ML-r2SCAN+U predicts that In2Ni3(PO4)2(OH)2 (I-42m) has a T<sub>MFA</sub> of 37 K.
ML-r2SCAN+rVV10 and r2SCAN gives tetragonal MgGa<sub>2</sub>Te<sub>4</sub> (I-4) a highest infrared-active longitudinal optical mode frequency of 271 cm-1.
ML-r2SCAN+rVV10 gives Fr5InTe4 (P-42m) a cohesion energy calculated with SO coupling of 2.60 eV per atom.
ML-r2SCAN predicts that Sr6V6InBi2Sb4 (P-62m) has a bulk resistivity times mean free path along the axis where the product is largest of 261 ×10⁻¹⁶ Ω m².